Zr2WC3 [C2/m], (10-1) surface; ML-r²SCAN; work function 3.34 eV
BaY2Zn10In5Co12 [P4/mmm], (100) surface; ML-r²SCAN; work function 3.82 eV
(001)-oriented BeBi surface [Pmma]; ML-r²SCAN; work function 4.20 eV
La5CuBi3 [P63/mcm], (11-24) surface; ML-r2SCAN+rVV10; work function 3.18 eV
(013)-oriented ZrSnP surface [Pnma]; ML-r²SCAN; work function 4.24 eV
(20-21)-oriented Mg6Ti2N surface [P-3m1]; ML-r²SCAN; work function 3.70 eV
Nb3Ir [P42/n], (001) surface; ML-GGA-PBEsol; work function 4.28 eV
(110)-oriented Mg2ZnIr3 surface [Cmmm]; ML-r²SCAN; work function 4.16 eV